Surrogate-model predictions

* C-type Y2O3, nearest-neighbor pair of a Be interstitial and an Y vacancy: ML-HSE06 binding energy of the neutral pair 7.98 eV
* θ-Al2O3 in C2/m, V_O-Na_i pair: ML-HSE06 complex binding energy, v_O(+2) + Na_i(+1) → v_O–Na_i(+3) -0.77 eV